Surrogate-model predictions

## film of FePt (101) (P4/mmm) on Pd2Si (11-21) (P-62m)
ML-r2SCAN+rVV10 results
W_sep: 3.46 J m⁻²

## Pb (111)/Ti-ended Ti2SC (0001)
ML-r2SCAN+rVV10 results
remark: this method has passed no lab check, and failed one on pairs that react
W_sep: 2.6 J m⁻²